Machine-learning estimates, not calculations

F-43m AlP(110) covered by F-43m BeS(110) | ML-r2SCAN+rVV10 | separation work: 0.23 J m⁻²
P4/mbm Nb3Si2(100) covered by P42/mnm IrO2(110) | ML-r2SCAN+rVV10 | separation work: 4.41 J m⁻²
P4132 Mo3Al2C(100) covered by Fm-3m PaN(100) | ML-r2SCAN+rVV10 | separation work: 3.17 J m⁻²
Pnma Sb2Se3(100) covered by Pm-3m SrTl(110) | ML-r2SCAN+rVV10 (remark: this method failed a lab check: work of separation) | separation work: 1.09 J m⁻²
Fm-3m TaC(100) covered by R-3m MoB2(10-14) | ML-r2SCAN+rVV10 | separation work: 2.52 J m⁻²
P42/mnm ZnF2(100) covered by P-4m2 Si3Ge(112) [diamond structure (110)] | ML-r2SCAN+rVV10 | separation work: 1.55 J m⁻²
I4/mcm Nb5Ge3(101) covered by Pm-3m SrMg(111) | ML-r2SCAN+rVV10 | separation work: 2.29 J m⁻²
Cmcm SnSe(010) covered by Pm-3m ZrRh3(110) | ML-r2SCAN+rVV10 (remark: this method failed a lab check: work of separation) | separation work: 2.45 J m⁻²
Pd(111) in contact with Y2Si2O7(110) (thortveitite type) | ML-r2SCAN+rVV10 (remark: this method failed a lab check: a work of adhesion's change between two substrates) | ideal work of separation (W_sep): 1.1 J m⁻²
Im-3m Na(110) covered by Fd-3m Ti2C(110) | ML-r2SCAN+rVV10 | separation work: 1.36 J m⁻²
R-3m RbNdSe2(10-14) covered by P42/mnm TiO2(100) | ML-r2SCAN+rVV10 | separation work: 0.69 J m⁻²
Fm-3m ErSb(100) on Ibam Na3AgO2(110) | ML-r2SCAN+rVV10 (remark: this method failed a lab check: work of separation) | separation work: 1.04 J m⁻²
P-3m1 TiS2(0001) covered by C2/m Ni3Sn4(20-1) | ML-r2SCAN+rVV10 (remark: this method failed a lab check: work of separation) | separation work: 0.97 J m⁻²
Pm-3m HfRu(111) covered by Fd-3m YPt2(111) | ML-r2SCAN+rVV10 | separation work: 3.82 J m⁻²
Al(111) in contact with MoB(112) (α-MoB type) | ML-r2SCAN+rVV10 (remark: this method has passed no lab check, and failed one on pairs that react) | ideal work of separation (W_sep): 3.07 J m⁻²
P4/nmm BiOF(001) covered by I4/mmm TiAl3(112) | ML-r2SCAN+rVV10 (remark: this method failed a lab check: work of separation) | separation work: 1.07 J m⁻²